Approximate values from a learned model for real and hypothetical materials (not calculations):

Compound  Space group  System  Method  Remark  Result
tetragonal GaCdZnNaSe4  No. 122  -  ML-r2SCAN+rVV10  -  bulk modulus B0 47.3 GPa
monoclinic W2Fe2O9  No. 11  O and Fe on each other's sites, charge: 0  ML-DFT (r2SCAN)  -  defect formation energy E_form of a closely spaced antisite pair 6.14 eV
cubic Mn  No. 213  dilute Cu solute  ML-DFT (r2SCAN)  -  heat of solution ΔH_sol from the pure element 0.01 eV
triclinic FrPTeO5  No. 2  -  ML-hybrid DFT (HSE06)  -  estimated energy gap 5.25 eV
MAX-phase Zr2InN (0001)/rock-salt KI (100)  -  -  ML-r2SCAN+rVV10 with HSE06 band edges  this method failed a lab check  electron injection barrier 0.67 eV
In0.0625Al0.9375As/GaP0.5625Sb0.4375 heterostructure, coherently strained to (001)-oriented In0.4375Ga0.5625P  -  -  ML-HSE06 + spin-orbit coupling  this method failed a lab check  conduction band offset (second layer relative to the first layer) 0.26 eV
ScNi2Ga/6H-SiC (0001)  -  -  ML-r2SCAN with HSE06 band edges  this method failed a lab check  electron injection barrier 0.86 eV
amorphous P82Ni18 oxynitride with 20% N  -  -  ML-r2SCAN with HSE06's shift  a learned potential made the glass; this method failed a lab check  estimated Tauc gap energy ET 4.92 eV
orthorhombic Y2Mg2Al6Sb6Au3  No. 71  -  ML-DFT (r2SCAN)  -  ΔEf -0.44 eV per atom
monoclinic Al5Ga4Sb9  No. 5  interstitial H atom  an ML model of the study of a defect (r2SCAN+rVV10, against HSE06's band edges)  further charges may be stable  defect formation enthalpy at mid-gap EF under the growth conditions most favourable to the defect 1.64 eV
amorphous W19Se71Te10  -  -  ML-r2SCAN with HSE06's shift  a learned potential made the glass; this method failed a lab check  estimated Tauc gap energy ET 1.40 eV
tetragonal Mg4Sc5Y  No. 123  -  ML-DFT (r2SCAN)  -  plasma frequency 2.82 eV
orthorhombic V6Ba8O19  No. 38  neutral O vacancy, O-rich regime  ML-DFT (r2SCAN)  -  E_form 4.67 eV
cubic CaS (100) on chalcopyrite-type CuPN2 (100)  -  -  ML-r2SCAN+rVV10 with HSE06 band edges  -  valence band offset (film relative to the substrate) -0.33 eV
KCdPbCl5  C2  (11-1) surface, from the bulk band edges  ML-hybrid DFT (HSE06)  -  ionisation energy 7.39 eV
monoclinic CoNa2SiO4  No. 7  -  ML-r2SCAN+rVV10  -  bulk modulus B0 84 GPa
NaLuTi2O6  Pmn21  (001) surface  ML-DFT (r2SCAN)  -  ΔE_OOH* (r2SCAN) 4.03 eV
glassy Al-Si-Sr-O (cation ratio Al:Si:Sr = 82:14:4)  -  -  ML-r2SCAN+rVV10  a learned potential made the glass  mass density 3.10 g/cm^3
NbPt2  I4/mmm  -  ML-DFT (r2SCAN)  -  estimated energy gap 0.00 eV
tetragonal NiFeH2 (211) surface  No. 123  -  ML-DFT (r2SCAN)  -  surface energy per unit area 1.40 J m⁻²
Pd3P on 4H-SiC(0001)  -  -  ML-r2SCAN with HSE06 band edges  this method failed a lab check  electron injection barrier 1.49 eV
tetragonal ordered Sr0.5Ca0.5Zr0.5Ti0.5N2 (101) surface  No. 99  -  ML-DFT (r2SCAN)  -  surface energy per unit area 1.30 J m⁻²
glassy titanium scandium lead oxide (Ti0.43Sc0.32Pb0.25O1.59)  -  -  ML-r2SCAN+rVV10  a learned potential made the glass  E 85 GPa
tetragonal In4Y9N  No. 87  -  ML-DFT (r2SCAN)  -  shear modulus μ 32.7 GPa
triclinic Pd13S2  No. 2  -  ML-DFT (r2SCAN)  -  shear modulus μ 28.5 GPa
hexagonal Li5Nb8H2Pt5  No. 168  -  ML-DFT (r2SCAN)  -  estimated energy gap 0.00 eV
monoclinic CrBr2F  No. 12  -  ML-r2SCAN+rVV10  -  me* 2.67 m_0
CuZn(110) on Ta2O5(111) (B-type pentoxide structure)  -  -  ML-r2SCAN+rVV10 with HSE06 band edges  -  electron injection barrier 0.98 eV
cubic TiNiSn (110) on cubic ZrO2 (110)  -  -  ML-r2SCAN+rVV10 with HSE06 band edges  -  valence band offset (film relative to the substrate) 3.51 eV
Ba2MgAs2  Cmc21  -  ML-r2SCAN and r2SCAN+rVV10  -  low-frequency dielectric constant 15.6
monoclinic Sc5C  No. 12  -  ML-DFT (r2SCAN)  -  ΔEf -0.23 eV per atom
Cu (001) coating on LiF (110) (rock salt type)  -  -  ML-r2SCAN+rVV10  this method failed a lab check  interfacial work of separation 0.55 J m⁻²